Output of a DFT surrogate for materials that may not exist (not simulated directly).

ML-r2SCAN+rVV10 with HSE06 band edges run on Ba2YGaTe5 in Cmc2_1, H_{i} center, in the growth environment that most promotes this defect (remark: further charges may be stable) finished: defect formation energy E^f for a mid-gap Fermi level = 1.34 eV